| formula | symmetry | system | functional | remark | result |
|---|---|---|---|---|---|
| Ba2LaSiTe5 | Cmc21 | - | ML-r2SCAN+rVV10 | - | elastic stiffness C33 44 GPa |
| chalcopyrite GaAgTe2 | - | H_i center, in the growth that favours it most | ML-r2SCAN+rVV10 with HSE06 band edges | further charges may be stable | charge-state +1 formation energy (EF at the VB maximum) 1.27 eV |
| Bi9Nb30Np10Sb3As12 | P-62m | - | ML-r²SCAN | - | electronic density of states N(EF) with SO coupling 0.518 per eV per atom |
| Al2PtCrFe2Mn2 | P-4m2 | - | ML-r²SCAN | - | interconnect figure of merit ρλ 18.3 ×10⁻¹⁶ Ω m² |